Machine-learning estimates, not calculations

P63/mmc Nb2AlC(0001) on Cmc21 Bi2GeO5(100) | ML-r2SCAN+rVV10 (remark: this method failed a lab check: work of separation) | work of separation 4 J/m²
Pnma TiSi(001)/Pmn2₁ WTe₂(001) | ML-r2SCAN+rVV10 | work of separation 0.9 J/m²
Cmce CoGe₂(201)/Fd-3m MgAl₂O₄(110) | ML-r2SCAN+rVV10 (remark: this method failed a lab check: work of separation) | work of separation 0.9 J/m²
I4/mmm TiAl₃(112)/Im-3m Mo(110) | ML-r2SCAN+rVV10 | work of separation 4.7 J/m²
R-3c LaAlO₃(10-14)/F-43m ZnTe(110) | ML-r2SCAN+rVV10 | work of separation 0.8 J/m²
P63/mmc Mg(10-10) on P-4m2 HgCdTe2(100) [zincblende (110)] | ML-r2SCAN+rVV10 (remark: this method failed a lab check: work of separation) | work of separation 1.1 J/m²
Fm-3m Au(111) on Fddd TiGe2(111) | ML-r2SCAN+rVV10 | work of separation 1.6 J/m²
I4/mmm TiAl₃(001)/Pnma La₂TiO₅(100) | ML-r2SCAN+rVV10 (remark: this method failed a lab check: work of separation) | work of separation 1.9 J/m²
P6₃/mmc Zr(10-11)/I4/mmm SrGa₄(112) | ML-r2SCAN+rVV10 | work of separation 2.5 J/m²
P-3m1 La2O2Se(0001) on Fm-3m PbS(111) | ML-r2SCAN+rVV10 | work of separation 0.5 J/m²
P-4m2 HgCdTe₂(100) [zincblende (110)]/Pbcn AlTaO₄(010) | ML-r2SCAN+rVV10 | work of separation 0.5 J/m²
P42/mnm IrO2(110) on Pm-3m MgAg(110) | ML-r2SCAN+rVV10 | work of separation 3.3 J/m²
P2₁2₁2₁ BeO₂H₂(001)/Fm-3m SnF₃(100) | ML-r2SCAN+rVV10 | work of separation 0.9 J/m²
Pm-3m Ti₃InN(110)/Fm-3m PbTe(110) | ML-r2SCAN+rVV10 (remark: this method failed a lab check: work of separation) | work of separation 1.9 J/m²
C2 Ni₅Ge₃(100)/P-42₁m BaS₃(100) | ML-r2SCAN+rVV10 (remark: this method failed a lab check: work of separation) | work of separation 2 J/m²
Ce(111) on TiO2(110) (brookite structure) | ML-r2SCAN+rVV10 (remark: this method failed a lab check: a work of adhesion's change between two substrates) | work of separation 2.6 J/m²
Pm-3m KMgF₃(100)/C2/c SrGa₄O₇(100) | ML-r2SCAN+rVV10 | work of separation 1.1 J/m²
I4/mcm Zr2Ni(110) on P4/mmm MnIr(110) | ML-r2SCAN+rVV10 | work of separation 4.4 J/m²
Fm-3m Al(111)/P2₁2₁2₁ BaGeO₃(001) | ML-r2SCAN+rVV10 (remark: this method failed a lab check: work of separation) | work of separation 0.9 J/m²
C2/m CuAl(001)/Pm-3m TlCl(100) | ML-r2SCAN+rVV10 (remark: this method failed a lab check: work of separation) | work of separation 0.7 J/m²
I4/mmm SrGa4(103) on Im-3m Fe(110) | ML-r2SCAN+rVV10 | work of separation 2.6 J/m²
P-62m TaN(11-20)/R-3m PtCoO₂(01-12) | ML-r2SCAN+rVV10 | work of separation 2.4 J/m²
Fm-3m Pt(111)/I4₁/amd YPO₄(110) | ML-r2SCAN+rVV10 (remark: this method failed a lab check: work of separation) | work of separation 0.8 J/m²
I4/mcm W₂B(211)/Fm-3m Pt(110) | ML-r2SCAN+rVV10 | work of separation 5.4 J/m²